Values estimated by a neural network (not first-principles results):

We ran ML-r²SCAN+rVV10 with HSE06 band edges on I41md NbAs(103) on Pa-3 RuTe2(110) (remark: this method failed a lab check) and found that its electron barrier is -0.30 eV.
When CdBe₂TeSe₂ (Cmc2₁) is calculated with ML-r²SCAN+rVV10, the bulk modulus is 65 GPa.
When a ZrSiS contact to MoSe₂ monolayer is calculated with ML-r²SCAN+rVV10 with HSE06 band edges (remark: this method failed a lab check), the electron barrier is 1.06 eV.
We ran ML-r²SCAN+rVV10 on NaScO₂ (0001) on a BeO₂H₂ (001) substrate (remark: this method failed a lab check) and found that its work of separation is 0.57 J/m².